Within ML-r2SCAN meta-GGA, Pt3Ca2Ge5 (space group Ibam, no. 72) is found to have an interband contribution to ε_2 at 1 eV of 35.

FeInGa3 (space group P3m1) was studied in ML-r2SCAN meta-GGA, where its interband contribution to ε_2 at 1 eV equals 44.

Within ML-r2SCAN meta-GGA, Ru5GaAl6 (space group Immm) is found to have an interband contribution to ε_2 at 1 eV of 27.

Y3Ag2Tl2 (space group C2/m) was studied in ML-r2SCAN meta-GGA, where its interband contribution to ε_2 at 1 eV equals 34.